| formula | symmetry | theory | predicted least direct gap [eV] |
|---|---|---|---|
| C8H12BrO5PS2 | P21/m | ML-hybrid DFT (HSE06) | 4.32 |
| Cs2FeBr2F2 | P-1 | ML-r2SCAN+U | 3.39 |
| Ni3HfO5 | #67 | ML-DFT (r2SCAN) | 2.05 |
| LaTa3W3MoS14 | #176 | ML-hybrid DFT (HSE06) | 1.50 |
| SrPbHgO2Cl2 | #8 | ML-DFT (r2SCAN) | 3.44 |
| La2Mn2O7 | #227 | ML-hybrid DFT (HSE06) | 2.20 |
| BaLi2Br4 | #122 | ML-r2SCAN+rVV10 | 5.16 |
| Y3S2O10 | #12 | ML-hybrid DFT (HSE06) | 3.35 |
| CaCoF4 | I4/mcm | ML-hybrid DFT (HSE06) | 5.41 |
| Sc2MnMoSe4O4 | P-1 | ML-r2SCAN+rVV10 | 0.34 |
| GaGeBr | #63 | ML-r2SCAN+rVV10 | 0.50 |
| MgZnSe2 | P-4m2 | ML-B3LYP | 3.16 |